Estimated by a model fitted to DFT

1. SiC (space group P6₃mc), interstitial titanium diffusion, 4H, net charge +4: surrogate r²SCAN migration barrier 2.59 eV
2. ZrO₂ (space group P2₁/c), interstitial ruthenium diffusion, monoclinic, doubly positive: surrogate HSE migration barrier 3.45 eV